Properties predicted by machine learning (not simulated directly).

[ML-r²SCAN shifted to the HSE06 gap] K4Ce3UP8 in No. 166: 589 nm birefringence = 0.92
[ML-r²SCAN+U] Mg7ZnCu14Ni2O24 in P4/mmm: volume-normalized absorption cross section of a small nanosphere in water (700–1350 nm) = 7.04 μm²/μm³
[ML-r2SCAN] KYbSiTe4 in No. 4: phonon free energy at 200 K = -17.9 meV/atom
[ML-r2SCAN] Hf4CrFeC4H2 in P4mm: magnetic polarization J = 0.009 T